Output of a DFT surrogate (not first-principles results).

Crystal	Symmetry	Method	Remark	Result
amorphous Al56Zr44 oxynitride with 29% N	-	ML-r²SCAN+rVV10	a learned potential made the glass	gravimetric density 4.36 g cm⁻³
Cr1 O10 P2 V2	P-43n, No. 218	ML-r²SCAN+U and HSE06	-	static dielectric constant 9.9
F1 H5 N1 O4 P1 Pb1	Pnma, No. 62	ML-r²SCAN+rVV10	-	valence-band hole effective mass 1.93 mₑ
O6 Ta1 Te1 Y1	P-31c, No. 163	ML-r2SCAN	-	estimated energy gap 2.51 eV